Approximate values: calculated results with some random noise added.

In the case of chromium hopping between interstitial positions in polar orthorhombic hafnium dioxide (neutral, unpaired electrons: 2) (remark: If the spin changes on the way, to 4 unpaired electrons, the barrier in r2SCAN could be as low as 1.75 eV; If the spin changes on the way, to 4 unpaired electrons, the barrier in HSE06 could be as low as 1.60 eV), the migration energy barrier along the [0 0 1] direction from approximate r2SCAN is 2.04 eV.
Question: For Mg_Ge or Mg_Si at the Si<sub>0.5</sub>Ge<sub>0.5</sub>/Si(001) interface (1.69×10¹⁴ cm⁻²) (remark: the alloy is an ordered stand-in), what is the dopant energy on the Si sublattice deep inside Si<sub>0.5</sub>Ge<sub>0.5</sub>, relative to the primary interface site in approximate r2SCAN? Answer: -0.05 eV.
Applied to the a-MgO<sub>0.73</sub>N<sub>0.18</sub>/InAlAs<sub>2</sub> interface (remark: a learned potential made the glass; this method failed its lab check), approximate r2SCAN with hybrid band edges gives the conduction band offset E<sub>c</sub>(Mg<sub>1</sub>O<sub>0.73</sub>N<sub>0.18</sub>) − E<sub>c</sub>(InAlAs<sub>2</sub>) as about 1.03 eV.
Modelling Sb replacing Ge or Si at the interface between Ge and the Si(001) substrate (1.69×10¹⁴ cm⁻²) with approximate HSE06, one finds that the ΔE<sub>seg</sub> (bulk Ge → interface) is about -0.19 eV.
